Surrogate-model predictions

According to ML-predicted HSE06, the C-on-Si substitution adjacent to interstitial Fe in alpha-quartz SiO2 (P3221) has a binding energy in the neutral charge state of 0.87 eV.

According to estimated HSE06, a complex of Ta occupying one Si site and Ti on the Hf sublattice at nearest-neighbour separation in HfSiO4 (I41/amd) has a binding energy in the neutral charge state of 2.58 eV.

At the ML-predicted HSE06 level, the B_In-V_In complex in zinc-blende InP (F-43m) shows a complex binding energy, B_In(0) + v_In(0) + h⁺ → B_In–v_In(+1) of 0.38 eV.

According to ML-predicted HSE06, N on O's site next to Ti on Si's site in orthorhombic Si2N2O has a binding energy in the neutral charge state of -0.02 eV.

According to ML-HSE06, a nearest-neighbor pair of a H atom at an interstitial site and Ag at a Ge site in diamond-cubic Ge (Fd-3m) has an energy released by the reaction Ag_Ge(-1) + H_i(+1) → Ag_Ge–H_i(0) of 1.06 eV.

According to ML-HSE06, the nearest-neighbour pair of Li at a site normally held by Hf and Ti substituting for Hf in HfO2 (Pca21) has a binding energy of the pair in charge state -4 of -0.32 eV.

According to estimated HSE06, Ti at a site normally held by Si paired with the Zr-on-Si substitution at nearest-neighbour distance in β-Si3N4 has a binding energy evaluated at the conduction band's bottom of -0.77 eV.

According to estimated HSE06, interstitial iron beside phosphorus substituting for silicon in diamond cubic Si (Fd-3m) has a binding energy for E_F pinned at the valence band's top of -0.47 eV.

According to surrogate HSE06, one Zn atom in place of a host Ga atom adjacent to Ba substituting for Ga in zinc-blende GaP (F-43m) has a complex binding energy with E_F at the valence band's top of 0.61 eV.

At the estimated HSE06 level, a complex of Si on the O sublattice and In occupying one Al site at nearest-neighbour separation in α-Al2O3 shows a pair binding energy for a Fermi level at mid-gap of 0.56 eV.

At the estimated HSE06 level, N on S's site next to interstitial Cu in bulk 2H-MoS2 shows a binding energy with the Fermi level at mid-gap of 1.18 eV.

According to estimated HSE06, the nearest-neighbour pair of a single Hf atom replacing Zr and one W atom in place of a host Zr atom in baddeleyite (ZrO2) has a complex binding energy with E_F at the conduction band's bottom of -0.02 eV.